Estimates from a network trained on simulations for possibly hypothetical materials (not calculations)

| Formula | Space group | Theory | Magnetization M [μ_B/atom] |
|---|---|---|---|
| YLaSb₂ | R3̄m, No. 166 | ML-r2SCAN+rVV10 | 0.000 |
| Pb₃SbP₆O₂₄ | R3, No. 146 | ML-r2SCAN+U | 0.032 |
| CaBaH₄F₂₄ | P1̄, No. 2 | ML-r2SCAN+rVV10 | 0.001 |
| K6TiTeO10 | C2/m | ML-r2SCAN+U | 0.000 |